Machine-learning estimates, not calculations

Calculations on P63/mcm Ti5Si3(10-10) on P-421c Pd4S(001) with estimated r2SCAN+rVV10 yield an ideal work of separation (W_sep) of 4.75 J/m2.
Calculations on hexagonal Nb4AlC3(0001) on top of palmierite-type Ba3P2O8(0001) with estimated r2SCAN+rVV10 (remark: this method failed a lab check: work of separation) yield an ideal work of separation (W_sep) of 0.39 J/m2.